These calculated values have been blurred a little, so none is exact

## monoclinic HfO2 (space group P21/c), Mg_Hf-Sn_Hf complex
approximate HSE06 results
remark: the host may rearrange around Mg_Hf–Sn_Hf(+1); a lower state of Mg_Hf–Sn_Hf(+1) may be missing
+1/0 transition level relative to the CBM (downward): 5.23 eV

## zinc-blende SiGe (space group F-43m), B-on-Ge substitution as a nearest neighbour of an empty Si lattice site, an ordered alloy
approximate HSE06 results
depth of the -1/-2 level below the CBM: 0.06 eV

## sinoite (Si2N2O), O_N-V_N pair
approximate HSE06 results
remark: O_N–v_N(+4) can rearrange into a lower defect; O_N–v_N(+4) may not be converged; at or just beyond a band edge in HSE06
+4/+2 thermodynamic level below the CBM: 6.38 eV

## bixbyite In2O3 (space group Ia-3), substitutional Sn on the In site with Mo on the In sublattice as its nearest neighbour
approximate HSE06 results
+4/+3 thermodynamic level below the CBM: 1.36 eV

## monoclinic Ga2O3, Fe on Ga's site next to Zn on Ga's site
approximate HSE06 results
+1/0 transition level relative to the CBM (downward): 3.21 eV

## theta-Al2O3, hafnium at an aluminum site next to substitutional hafnium on the aluminum sublattice
approximate HSE06 results
+2/+1 transition level relative to the CBM (downward): 1.34 eV

## α-quartz SiO2, 1NN complex of a single F atom replacing O with N occupying one O site
approximate HSE06 results
remark: F_O–N_O(0) has rearranged away from the named sites
0/-2 thermodynamic level below the CBM: 0.99 eV

## wurtzite GaN (space group P63mc), As on the N site paired with C substituting for N
approximate HSE06 results
energy of the +1/0 transition below the conduction band bottom: 2.88 eV

## beta-Si3N4 (space group P63/m), H at an interstitial site adjacent to a vacancy left by a missing Si atom
approximate HSE06 results
remark: the host may rearrange around v_Si–H_i(+1); the host may rearrange around v_Si–H_i(0)
+1/0 level below the conduction band minimum: 5.63 eV

## 4H-SiC, fluorine on the carbon site next to a carbon vacancy
approximate HSE06 results
transition level below conduction band (+3/+2): 2.5 eV

## hafnon (HfSiO4), Al at a Si site
approximate HSE06 results
depth of the +1/0 level below the CBM: 7 eV